ML-r2SCAN predicts that ScNiRuIn (F-43m) has a predicted Eg of 0.0 eV.
ML-r2SCAN with HSE06's shift gives amorphous Zr55Al18Ti14Te13 oxide (remark: a learned potential made the glass; this method failed a lab check) a predicted optical band gap (Tauc) of 4.2 eV.
ML-HSE06 gives SrMnSiO5 (C2/c) a predicted Eg of 2.8 eV.
ML-r2SCAN+rVV10 with HSE06 band edges predicts that an Ag(100) [Fm-3m]/RbGeI3(100) [Pm-3m] stack (remark: this method failed a lab check) has an n-type SBH of 0.4 eV.
ML-r2SCAN predicts that a (100)-oriented Rb3W2N5 surface (I41) has an E_vac − E_VBM of 3.1 eV.
ML-HSE06+SOC gives the Ga0.6875In0.3125Sb/Al0.6875In0.3125As interface on a (001) AlP0.0625Sb0.9375 substrate (remark: this method failed a lab check) a barrier height for electrons going from In0.3125Ga0.6875Sb to In0.3125Al0.6875As of 0.0 eV.
ML-r2SCAN+rVV10 gives Ba4OSe2S (P1) (remark: without LO-TO splitting) a maximum zone-center phonon frequency (no LO-TO splitting) of 304 1/cm.
ML-HSE06 predicts that Cs2Sc(HPO3)2Cl (P-3m1) has a predicted Eg of 6.4 eV.